Formula	Space group	Case	Functional	Remark	Result
PdGa/diamond(111) interface	-	-	ML-r2SCAN with HSE06 band edges	this method failed a lab check	E_c − E_F at the interface 4.29 eV
monoclinic B6S10Se3SrZn6	C2	S_B defect, at the chemical potential limit most favorable to the defect	ML-r2SCAN with HSE06 band edges	further charges may be stable	defect formation energy at mid-gap 3.45 eV